Surrogate-model predictions

2H-WSe<sub>2</sub> (No. 194), Cr<sub>i</sub>–Ca<sub>W</sub> complex by estimated HSE06 hybrid DFT → association energy (neutral defects, positive = bound) 3.23 eV
4H-SiC (No. 186), N<sub>i</sub>–Al<sub>Si</sub> complex by ML-estimated HSE06 hybrid DFT → association energy (Al<sub>Si</sub><sup>-1</sup> + N<sub>i</sub><sup>-1</sup> -> (Al<sub>Si</sub>–N<sub>i</sub>)<sup>-2</sup>, positive = bound) -0.31 eV
ordered Hf<sub>0.5</sub>Zr<sub>0.5</sub>O<sub>2</sub> (No. 7), H<sub>i</sub>–Sb<sub>Zr</sub> complex, ordered alloy structure by surrogate HSE06 hybrid DFT → association energy (E<sub>F</sub> at the CBM, positive = bound) -1.75 eV
hexagonal GaN, Cl<sub>i</sub>–Vac<sub>Ga</sub> complex by ML-HSE06 hybrid DFT → association energy (Vac<sub>Ga</sub><sup>-2</sup> + Cl<sub>i</sub><sup>+1</sup> -> (Vac<sub>Ga</sub>–Cl<sub>i</sub>)<sup>-1</sup>, positive = bound) 3.93 eV
diamond cubic Si (Fd-3m), P on Si's site next to interstitial vanadium (V, which isn't a vacancy) by ML-predicted HSE06 hybrid DFT → association energy (neutral defects, positive = bound) 0.51 eV
zinc-blende SiGe (F-43m), Bi on Si's site next to Sn on Ge's site, an ordered alloy by ML-predicted HSE06 hybrid DFT → association energy (Bi<sub>Si</sub><sup>+1</sup> + Sn<sub>Ge</sub><sup>0</sup> -> (Bi<sub>Si</sub>–Sn<sub>Ge</sub>)<sup>+1</sup>, positive = bound) 0.04 eV
monoclinic ZrO2 (P21/c), Ag on Zr's site next to Ba on Zr's site by ML-estimated HSE06 hybrid DFT → association energy (Ag<sub>Zr</sub><sup>0</sup> + Ba<sub>Zr</sub><sup>0</sup> -> (Ag<sub>Zr</sub>–Ba<sub>Zr</sub>)<sup>0</sup>, positive = bound) 1.37 eV
beta-Si<sub>3</sub>N<sub>4</sub>, Vac<sub>N</sub>–Se<sub>N</sub> complex by surrogate HSE06 hybrid DFT → association energy (Se<sub>N</sub><sup>-1</sup> + Vac<sub>N</sub><sup>-1</sup> -> (Se<sub>N</sub>–Vac<sub>N</sub>)<sup>-2</sup>, positive = bound) 1.93 eV
diamond-cubic Ge (Fd-3m), N on Ge's site next to Te on Ge's site by estimated HSE06 hybrid DFT → association energy (N<sub>Ge</sub><sup>-1</sup> + Te<sub>Ge</sub><sup>+2</sup> -> (N<sub>Ge</sub>–Te<sub>Ge</sub>)<sup>+1</sup>, positive = bound) 1.77 eV
InGaZnO<sub>4</sub> (No. 10), Mn<sub>Zn</sub>–B<sub>In</sub> complex, ordered alloy structure by ML-predicted HSE06 hybrid DFT → association energy (B<sub>In</sub><sup>0</sup> + Mn<sub>Zn</sub><sup>+2</sup> -> (B<sub>In</sub>–Mn<sub>Zn</sub>)<sup>+2</sup>, positive = bound) 0.39 eV
monoclinic Ga<sub>2</sub>O<sub>3</sub>, Fe<sub>i</sub>–N<sub>O</sub> complex by estimated HSE06 hybrid DFT → association energy (E<sub>F</sub> at midgap, positive = bound) 0.96 eV
cubic diamond (C), Cl<sub>i</sub>–Mg<sub>C</sub> complex by estimated HSE06 hybrid DFT → association energy (Mg<sub>C</sub><sup>-1</sup> + Cl<sub>i</sub><sup>0</sup> -> (Mg<sub>C</sub>–Cl<sub>i</sub>)<sup>-1</sup>, positive = bound) 4.36 eV
zinc-blende GaAs (F-43m), Cd on Ga's site next to Nb on Ga's site by ML-predicted HSE06 hybrid DFT → association energy (neutral defects, positive = bound) 1.09 eV
zinc-blende AlAs, F<sub>As</sub>–F<sub>As</sub> complex by surrogate HSE06 hybrid DFT → association energy (F<sub>As</sub><sup>+1</sup> + F<sub>As</sub><sup>+1</sup> -> (F<sub>As</sub>–F<sub>As</sub>)<sup>+2</sup>, positive = bound) 1.1 eV
hexagonal BN, S<sub>N</sub>–P<sub>N</sub> complex by ML-HSE06 hybrid DFT → association energy (neutral defects, positive = bound) 0.17 eV
α-quartz SiO<sub>2</sub>, Zn<sub>Si</sub>–Y<sub>Si</sub> complex by ML-HSE06 hybrid DFT → association energy (Y<sub>Si</sub><sup>-1</sup> + Zn<sub>Si</sub><sup>-1</sup> -> (Y<sub>Si</sub>–Zn<sub>Si</sub>)<sup>-2</sup>, positive = bound) 0.18 eV